Compound; Space group; Functional; Interband ε_2 at 1 eV
PtCuSn; P4/nmm; ML-r2SCAN meta-GGA; 29.5
Ni₄GeSn₃; Pm; ML-r2SCAN meta-GGA; 25.6